Machine-learning estimates, not calculations

[ML-predicted r²SCAN] bixbyite indium(III) oxide, vacancy-assisted diffusion of substitutional Sr on In sites, 4- charge state: migration barrier = 2.26 eV
[surrogate r²SCAN] orthorhombic yttrium fluoride, interstitial Ga diffusion, 1+ charge state: migration barrier = 1.23 eV
[surrogate r²SCAN] diamond-cubic carbon, vacancy-assisted diffusion of substitutional Fe on C sites, 1- charge state: migration barrier = 7.09 eV
[ML-predicted HSE] wurtzite aluminum nitride, interstitial Ti diffusion, neutral charge state: migration barrier = 2.08 eV